These calculated values have been blurred a little, so none is exact.

The approximate HSE06 value of the (0/+1) level relative to the valence band maximum for a complex of a zirconium substitutional on silicon and a nitrogen substitutional on oxygen in alpha-quartz silica is about 1.2 eV.
In approximate HSE06, the (−2/0) level relative to the valence band maximum associated with interstitial H next to interstitial H in HfO2 (Pca21) is 3.7 eV.
Checked the approximate HSE06 (0/+2) level relative to the valence band maximum for a complex of hydrogen at an interstitial site and an oxygen substitutional on nitrogen in beta-silicon nitride (remark: the host may rearrange around O_N–H_i(0)) and got about 2.03 eV.
At the approximate r2SCAN level, the (0/+1) level relative to the valence band maximum for a complex of silicon on the carbon site and a boron substitutional on carbon in 4H-silicon carbide is 0.99 eV.
We report the approximate PBE0 (−1/0) level relative to the valence band maximum for B on Si's site next to C on Si's site in beta-Si3N4 (P63/m) as about 1.90 eV.
Checked the approximate r2SCAN (−4/−2) level relative to the valence band maximum for a complex of a tantalum substitutional on hafnium and an aluminum substitutional on hafnium in ordered Hf$_{0.5}$Zr$_{0.5}$O$_2$ (No. 7, ordered alloy) (remark: some electrons of Al_Hf–Ta_Hf(-4) may be the host's own; Al_Hf–Ta_Hf(-4) may not be converged) and got about 4.91 eV.
Note on Be on Ga's site next to Si on As's site in zinc-blende GaAs (F-43m): (−1/0) level relative to the valence band maximum with approximate HSE06 is -0.3 eV.
Within the approximate PBE0 approximation, the (−2/0) level relative to the valence band maximum for a complex of hydrogen at an interstitial site and an aluminum substitutional on silicon in zircon (ZrSiO$_4$) takes the value about 5.88 eV.
Entry for a nitrogen vacancy in β-silicon nitride (No. 176): approximate HSE06 (0/+1) level relative to the valence band maximum = about 3.34 eV.
The (−1/0) level relative to the valence band maximum obtained with approximate HSE06 for a complex of an oxygen vacancy and a tin substitutional on silicon in alpha-quartz silica is about 6.4 eV.
The approximate PBE0 result for the (+1/+2) level relative to the valence band maximum of a complex of a strontium substitutional on hafnium and a lanthanum substitutional on zirconium in ordered Hf$_{0.5}$Zr$_{0.5}$O$_2$ (No. 7, ordered alloy) (remark: the host may rearrange around La_Zr–Sr_Hf(+2); the host may rearrange around La_Zr–Sr_Hf(+1)) is about 0.74 eV.
If you need the (+2/+3) level relative to the valence band maximum for a complex of a phosphorus substitutional on silicon and an oxygen substitutional on carbon in 4H-silicon carbide (No. 186), approximate HSE06 gives about 0.39 eV.
If you need the (−4/−2) level relative to the valence band maximum for C on O's site next to C on O's site in α-quartz SiO2 (P3221) (remark: C_O–C_O(-2) has rearranged away from the named sites; C_O–C_O(-4) may not be converged), approximate PBE0 gives 7.75 eV.
This section concerns a complex of a nitrogen substitutional on oxygen and a calcium substitutional on zirconium in monoclinic zirconia (remark: the host may rearrange around Ca_Zr–N_O(0)), whose (0/+1) level relative to the valence band maximum in approximate r2SCAN is about 1.5 eV.
The predicted (−1/0) level relative to the valence band maximum for a complex of the fluorine self-interstitial and the fluorine self-interstitial in α-calcium fluoride, using approximate PBE0, is about 2.89 eV.
System: a silicon–carbon divacancy in 4H-silicon carbide; functional: approximate r2SCAN; (0/+1) level relative to the valence band maximum: about 0.97 eV.
Our approximate r2SCAN estimate of the (−2/0) level relative to the valence band maximum for a complex of the oxygen self-interstitial and a zirconium substitutional on hafnium in monoclinic hafnium oxide (No. 14) is 1.11 eV.
Method: approximate HSE06; property: (0/+1) level relative to the valence band maximum; structure: Be on Si's site next to interstitial F in 4H-SiC (P63mc) (remark: the host may rearrange around Be_Si–F_i(+1); Be_Si–F_i can rearrange into a lower defect); value: 0.18 eV.
